Machine-learning estimates for materials that may not exist (not calculations):

With ML-r2SCAN, we obtain for GeTeSe glass (atomic ratio Ge:Te:Se = 26:11:63) (remark: a learned potential made the glass) a static dielectric constant of 9.

Calculations on the SrYCuSe$_2$S(001) surface in No. 63 (from the bulk band edges) with ML-HSE06 yield an ionization energy of 5.2 eV.

Calculations on SbTeSe glass (atomic ratio Sb:Te:Se = 46:19:35) with ML-r2SCAN+rVV10 (remark: a learned potential made the glass) yield an elastic modulus of 21 GPa.

With ML-r2SCAN+rVV10, we obtain for a MgAu(100)/Sr$_3$SnO(100) stack (remark: this method failed a lab check) a work of separation per unit area of 1.8 J m⁻².

With ML-r2SCAN, we obtain for the Nb$_{10}$Zn$_6$Ga$_{25}$Pd$_9$(201) surface in No. 123 a work function Φ of 4.5 eV.

Calculations on GeSbTe glass (atomic ratio Ge:Sb:Te = 29:4:67) with an ML model of a learned potential yield a mass per unit volume of 5.4 g/cm3.

With ML-r2SCAN+rVV10, we obtain for Sc$_4$Mo$_4$O$_{11}$ in No. 55 a shear modulus of 71 GPa.

Calculations on Hg5Te4S in Imm2 with ML-r2SCAN+rVV10 yield an E$_f$ of -0.1 eV atom⁻¹.

With ML-r2SCAN+rVV10 with HSE06 band edges, we obtain for Ir(111) on a HfGeO$_4$(112) substrate a barrier height Φ$_{Bn}$ of 3.1 eV.

Calculations on a Ti atom occupying a Nb lattice site (Ti$_{\mathrm{Nb}}$) in Cu$_6$NbVTe$_8$ in No. 111 with ML-r2SCAN+rVV10 with HSE06 band edges (remark: further charges may be stable) yield a (0/1-) defect level above the top of the valence band of 0.1 eV.

Calculations on the interface of Ca$_{0.5}$Sr$_{0.5}$SnO$_3$ with AgNbO$_3$ (substrate: K$_{0.5}$Ag$_{0.5}$SbO$_3$(001)) with an ML model of a dielectric-dependent hybrid + spin-orbit coupling (remark: this method failed a lab check) yield a conduction band lineup (AgNbO$_3$ measured from Sr$_{0.5}$Ca$_{0.5}$SnO$_3$) of -1.2 eV.

With ML-r2SCAN, quasi-harmonic to first order, we obtain for Sn$_2$Te in No. 58 a direction-averaged linear expansion coefficient α$_L$(300 K) computed with the r2SCAN functional of 18 ppm/K.

With ML-r2SCAN, we obtain for V$_3$SnC$_2$ in No. 194 an unscreened plasma frequency of 3.7 eV.

With ML-r2SCAN+rVV10 with HSE06 band edges, we obtain for Ca(001) on an YF$_3$(010) substrate a barrier height Φ$_{Bn}$ of 2.1 eV.

Calculations on HfO$_2$ with a crystalline Nb$_3$TaC$_4$ metal gate, with 4.5 O/nm² at the interface with ML-r2SCAN (remark: a learned potential made the glass; this method failed a lab check) yield a WF_eff of 4.0 eV.

With ML-r2SCAN+rVV10, we obtain for Ti–Si–Hf–La–O glass (10.9 at.% Ti, 9.9 at.% Si, 8.5 at.% Hf, 4.8 at.% La and 65.9 at.% O) (remark: a learned potential made the glass) a density (d) of 5.2 g/cm3.

With ML-r2SCAN, we obtain for N as a dilute alloying solute in Ag in No. 225 a ΔH$_{sol}$ (elemental solute reference) of 2.7 eV.

Calculations on NiZrSi glass (atomic ratio Ni:Zr:Si = 49:43:8) with ML-r2SCAN (remark: a learned potential made the glass) yield a density (d) of 7.4 g/cm3.

With ML-r2SCAN and r2SCAN+rVV10, we obtain for Cs2TlInAs2 in P-42m a high-frequency dielectric constant ε$_∞$ of 10.

Calculations on Ga$_{0.9}$Sc$_{0.1}$O$_{1.5}$ on a 4H-SiC substrate with ML-r2SCAN with hybrid band edges (remark: a learned potential made the glass; this method failed a lab check) yield an electron tunneling barrier of -0.8 eV.

With ML-r2SCAN+rVV10, we obtain for Y–Hf–O glass (22.6 at.% Y, 14.5 at.% Hf and 62.9 at.% O) (remark: a learned potential made the glass) a density (d) of 6.9 g/cm3.

With ML-r2SCAN+D3, we obtain for amorphous Te17Ga9Se74 (remark: a learned potential made the glass) a per-atom formation energy of -0.1 eV atom⁻¹.

Calculations on Au2C4N2H3SCl in P-1 with ML-r2SCAN+rVV10 yield an effective hole mass of 1.5 m₀.

Calculations on Cd2ZnTe3 in Cc with ML-HSE06 with spin-orbit coupling where it matters, averaged at 300 K, over all directions yield a direction-averaged hole mass from HSE06 of 0.5 m₀.

With ML-r2SCAN+rVV10, we obtain for bilayer Sn$_2$CuO$_2$Cl$_2$ (remark: this method failed a lab check) a separation energy per unit area of 0.29 J m⁻².

With ML-r2SCAN, we obtain for the (210) surface of Hf3V3Sn2O in Pm a γ$_{surf}$ of 1.6 J m⁻².

Calculations on a neutral vacancy on the Na sublattice (V$_{\mathrm{Na}}$) in NaReO$_4$ in No. 2 (Na-rich) with ML-r2SCAN yield an energy of formation of 6.2 eV.

With ML-HSE06, we obtain for the (10-17) surface of ZnZrO3 in R-3 (from the bulk band edges) an ionization energy of 8.0 eV.

Calculations on the (114) surface of Ca3As8 in Immm with ML-r2SCAN yield a γ$_{surf}$ of 0.4 J m⁻².

With ML-r2SCAN, we obtain for a pair of Bi_Pd and Pd_Bi antisite defects in FePd$_6$Bi in No. 225 (charge: 0) a defect formation energy E$_{form}$ of a closely spaced antisite pair of 1.3 eV.

With ML-r2SCAN+rVV10 with HSE06 band edges, we obtain for Mn on In's site in ZnIn4P4S in R3m (remark: further charges may be stable) a (1+/0) defect level above the top of the valence band of 0.1 eV.

With ML-r2SCAN+rVV10, we obtain for Ca$_2$InSb$_{13}$ in No. 225 a shear modulus of 15 GPa.